Estimated by a model fitted to DFT

| Compound | Case | Functional | Remark | ε(0/-) − E_v [eV] |
|---|---|---|---|---|
| 4H-SiC | complex of a N interstitial defect and a Ga dopant on a Si site | surrogate HSE06 | shallow levels aren't counted | 1.75 |